Calculated results with some random noise added

approximate HSE06 run on wurtzite AlN (P63mc), Y on Al's site next to a vacancy of N finished: binding energy (positive if they attract) (Y_Al(0) + v_N(-2) → Y_Al–v_N(-2)) = 1.85 eV
approximate HSE06 run on CuAu-I ordered InGaAs2 (P-4m2), S on As's site next to a vacancy of Ga, an ordered alloy (remark: S_As–v_Ga(0) may not be converged; v_Ga can rearrange into a lower defect) finished: binding energy (positive if they attract) (S_As(+1) + v_Ga(-1) → S_As–v_Ga(0)) = 0.39 eV
approximate HSE06 run on α-Al2O3 (R-3c), Mg on Al's site next to a vacancy of Al (remark: Mg_Al–v_Al can rearrange into a lower defect; v_Al can rearrange into a lower defect) finished: binding energy (positive if they attract) (Mg_Al(-1) + v_Al(0) → Mg_Al–v_Al(-1)) = -0.02 eV
approximate HSE06 run on monoclinic ZrO2 (P21/c), Al on Zr's site next to Cl on O's site (remark: the host may rearrange around Al_Zr–Cl_O(+4); the host may rearrange around Al_Zr(+1); the host may rearrange around Cl_O(+3)) finished: binding energy (positive if they attract) (Al_Zr(+1) + Cl_O(+3) → Al_Zr–Cl_O(+4)) = 2.18 eV
approximate HSE06 run on wurtzite GaN, Cd–F complex (Cd_Ga–Fᵢ) (remark: Cd_Ga–F_i can rearrange into a lower defect; F_i can rearrange into a lower defect) finished: binding energy (positive if they attract) (Cd_Ga(-1) + F_i(+1) → Cd_Ga–F_i(0)) = 0.27 eV
approximate HSE06 run on monoclinic Ga₂O₃, In–Li complex (In_Ga–Liᵢ) finished: binding energy (positive if they attract) (Fermi level at mid-gap) = 0.17 eV
approximate HSE06 run on rhombohedral AlLaO₃ (R3̄c, no. 167), Ca–vacancy complex (CaLa–VAl) (remark: the host may rearrange around Ca_La–v_Al(0); the host may rearrange around v_Al(+1)) finished: binding energy (positive if they attract) (Ca_La(-1) + v_Al(+1) → Ca_La–v_Al(0)) = 1.14 eV
approximate HSE06 run on HfZrO4 (Pc), F on O's site next to W on Hf's site, an ordered alloy finished: binding energy (positive if they attract) (Fermi level at the host's own trapped hole's level) = 0.24 eV
approximate HSE06 run on Si-I, Ge–Si complex (Ge_Si–Siᵢ) finished: binding energy (positive if they attract) (Fermi level at mid-gap) = -0.21 eV
approximate HSE06 run on 4H-SiC (P63mc), Si on C's site next to interstitial N (remark: Si_C–N_i can rearrange into a lower defect; N_i can rearrange into a lower defect) finished: binding energy (positive if they attract) (Si_C(0) + N_i(-1) → Si_C–N_i(-1)) = 0.03 eV
approximate HSE06 run on monoclinic HfO₂, Ba–C complex (BaHf–CO) (remark: the host may rearrange around Ba_Hf–C_O(+6); Ba_Hf–C_O(+6) may not be converged; the host may rearrange around Ba_Hf(0); the host may rearrange around C_O(+6); C_O(+6) may not be converged) finished: binding energy (positive if they attract) (Ba_Hf(0) + C_O(+6) → Ba_Hf–C_O(+6)) = 2.04 eV
approximate HSE06 run on cubic diamond (C), Ge–Sn complex (GeC–SnC) (remark: Ge_C–Sn_C(0) may not be converged) finished: binding energy (positive if they attract) (Ge_C(0) + Sn_C(0) → Ge_C–Sn_C(0)) = -3.56 eV